Surrogate-model predictions

When a $\mathrm{Li_{i}}$-$\mathrm{C_{i}}$ pair in 4H-SiC is calculated with surrogate HSE, the binding energy (positive if they attract) (Fermi level at the valence band's top) is -0.57 eV.
When a $\mathrm{Be_{i}}$-$\mathrm{As_{O}}$ pair in HfO$_{2}$ (Pca2$_{1}$) is calculated with ML-predicted HSE (remark: shallow levels aren't counted), the transition level above valence band (-1/-3) is 5.61 eV.
When a $\mathrm{K_{i}}$-$\mathrm{Ga_{Al}}$ pair in sapphire (Al$_{2}$O$_{3}$) is calculated with ML-estimated HSE (remark: shallow levels aren't counted), the transition level above valence band (+1/-1) is 6.71 eV.